# Estimates from a network trained on simulations

ML-DD-RSH-CAM with spin-orbit coupling gives Ca4RbSb2PICl5 [#1] a predicted E_gap of 2.26 eV.

ML-PBE0 gives CdZrKF7 [#62] a predicted E_gap of 8.34 eV.

ML-HSE06 predicts that Ba2ZnAsP [P21/m] has a predicted E_gap of 1.06 eV.

ML-HSE06 predicts that ordered K7.5Rb7.5Al0.5Ga0.5Pt15 [#31] has a predicted E_gap of 0.76 eV.